# Estimates from a network trained on simulations for known or invented materials (not calculations)

| crystal | functional | remark | Young's modulus [GPa] |
|---|---|---|---|
| amorphous Sn71Mg21Al8 oxide | ML-r²SCAN+rVV10 | a learned potential made the glass | 132 |
| melt-quenched amorphous Fe–Ni–B (89 at.% Fe, 4 at.% Ni and 7 at.% B) | ML-DFT-r2SCAN | a learned potential made the glass; the modulus is about 15% above a fully relaxed glass's | 150 |
| glassy Y₀.₇₃Al₀.₂₄Nb₀.₀₃Ox | ML-r²SCAN+rVV10 | a learned potential made the glass | 116 |
| amorphous Ni72Sr20Hf8 oxide | ML-r²SCAN+rVV10 | a learned potential made the glass | 83 |